Rough figures, taken from calculations and perturbed at random

| Formula | Symmetry | Case | Method | Remark | Result |
|---|---|---|---|---|---|
| zircon-type HfSiO<sub>4</sub> | - | substitutional aluminum on the silicon site paired with substitutional phosphorus on the silicon site | approximate HSE06 | Al_Si–P_Si(-2) has rearranged away from the named sites | binding energy ((Al<sub>Si</sub>-P<sub>Si</sub>)<sup>2-</sup> formed from Al<sub>Si</sub><sup>1-</sup> + P<sub>Si</sub><sup>1-</sup>, isolated defects minus complex) -0.48 eV |
| Si-I | - | substitutional tellurium paired with substitutional tellurium | approximate HSE06 | - | binding energy (neutral defects, isolated defects minus complex) 1.1 eV |
| alpha-quartz SiO<sub>2</sub> | - | substitutional germanium on the silicon site paired with a silicon vacancy defect | approximate HSE06 | Ge_Si–v_Si can rearrange into a lower defect | binding energy (neutral defects, isolated defects minus complex) -0.05 eV |
| wurtzite GaN | No. 186 | substitutional carbon on the gallium site paired with a fluorine interstitial defect | approximate HSE06 | C_Ga–F_i can rearrange into a lower defect; F_i can rearrange into a lower defect | binding energy ((C<sub>Ga</sub>-F<sub>i</sub>)<sup>1+</sup> formed from C<sub>Ga</sub><sup>1+</sup> + F<sub>i</sub><sup>0</sup>, isolated defects minus complex) 1.81 eV |
| monoclinic HfO<sub>2</sub> | No. 14 | substitutional tin on the hafnium site paired with substitutional tin on the hafnium site | approximate HSE06 | - | binding energy (neutral defects, isolated defects minus complex) 0.37 eV |
| Ge-I | - | substitutional silicon paired with substitutional silicon | approximate HSE06 | - | binding energy ((Si<sub>Ge</sub>-Si<sub>Ge</sub>)<sup>0</sup> formed from Si<sub>Ge</sub><sup>0</sup> + Si<sub>Ge</sub><sup>0</sup>, isolated defects minus complex) -0.15 eV |
| InGaZnO<sub>4</sub> | No. 10 | substitutional magnesium on the zinc site paired with substitutional tungsten on the indium site, ordered alloy structure | approximate HSE06 | Mg_Zn–W_In(+3) may not be converged; W_In(+3) may not be converged | binding energy (Fermi level at the valence band maximum, isolated defects minus complex) 0.04 eV |